Estimates for ideal, clean interfaces

Cmcm HfSi2(010) on Pm-3m Mg3NF3(100) | surrogate r2SCAN+rVV10 (remark: this method failed a lab check: work of separation) | W_sep 1.03 J/m2
YMg (110) (Pm-3m)/Ti2O (01-11) (P-3m1) | surrogate r2SCAN+rVV10 | W_sep 2.26 J/m2
Im-3m Nb(110) on P63mc CdSe(11-20) | surrogate r2SCAN+rVV10 (remark: this method failed a lab check: work of separation) | W_sep 2.1 J/m2
Cu3Al (021) (Pmmn)/Li (111) (Im-3m) | surrogate r2SCAN+rVV10 | W_sep 2.09 J/m2
MgS (100) (Fm-3m)/Y3TaO7 (010) (C2221) | surrogate r2SCAN+rVV10 | W_sep 0.84 J/m2
Nb5Si3 (100) (I4/mcm)/SiO2 (001) (P41212) | surrogate r2SCAN+rVV10 (remark: this method failed a lab check: work of separation) | W_sep 2.49 J/m2
Sr2NBr (10-14) (R-3m)/RbN3 (112) (I4/mcm) | surrogate r2SCAN+rVV10 | W_sep 0.48 J/m2
P63/mmc Pt2B(0001) on P63/mmc Na3P(10-10) | surrogate r2SCAN+rVV10 (remark: this method failed a lab check: work of separation) | W_sep 1.11 J/m2
FePt (101) (P4/mmm)/CaTe (100) (Fm-3m) | surrogate r2SCAN+rVV10 (remark: this method failed a lab check: work of separation) | W_sep 1.23 J/m2
WN (10-10) (P-6m2)/Ba5Ta4O15 (0001) (P-3m1) | surrogate r2SCAN+rVV10 (remark: this method failed a lab check: work of separation) | W_sep 0.56 J/m2
ThN (111) (Fm-3m)/MoC (11-20) (P-6m2) | surrogate r2SCAN+rVV10 | W_sep 3.73 J/m2
Sr (10-10) (P63/mmc)/NiSb (10-11) (P63/mmc) | surrogate r2SCAN+rVV10 | W_sep 1.99 J/m2
TmTl (110) (Pm-3m)/BeS (110) (F-43m) | surrogate r2SCAN+rVV10 (remark: this method failed a lab check: work of separation) | W_sep 0.94 J/m2
Pnma Cr3C2(001) on I4/mcm Zr2Si(101) | surrogate r2SCAN+rVV10 | W_sep 4.15 J/m2
Ti3AlC2 (0001) (P63/mmc)/Ge4As2Te7 (0001) (R-3m) | surrogate r2SCAN+rVV10 (remark: this method failed a lab check: work of separation) | W_sep 2.41 J/m2
PtIn2 (111) (Fm-3m)/CuBr (110) (F-43m) | surrogate r2SCAN+rVV10 (remark: this method failed a lab check: work of separation) | W_sep 0.73 J/m2
R-3m NaInS2(10-14) on Cmc21 Rb2S3(110) | surrogate r2SCAN+rVV10 | W_sep 0.33 J/m2
Hf3AlN (001) (Cmcm)/LuPO4 (110) (I41/amd) | surrogate r2SCAN+rVV10 (remark: this method failed a lab check: work of separation) | W_sep 1.13 J/m2
Mo (111) (Im-3m)/Si (110) (Fd-3m) | surrogate r2SCAN+rVV10 (remark: this method failed a lab check: work of separation) | W_sep 3.89 J/m2
Co (100) (Fm-3m)/TiO (20-1) (C2/m) | surrogate r2SCAN+rVV10 | W_sep 3.43 J/m2
Cs2O (0001) (R-3m)/ScTaO4 (010) (P2/c) | surrogate r2SCAN+rVV10 | W_sep 0.4 J/m2
Cu15Si4 (100) (I-43d)/ZnF2 (100) (P42/mnm) | surrogate r2SCAN+rVV10 (remark: this method failed a lab check: work of separation) | W_sep 0.77 J/m2
Pnma ZrPtGe(100) on P213 PtAl(100) | surrogate r2SCAN+rVV10 | W_sep 3.49 J/m2
CoSn2 (100) (I4/mcm)/BP (111)B (F-43m) | surrogate r2SCAN+rVV10 (remark: this method failed a lab check: work of separation) | W_sep 1.76 J/m2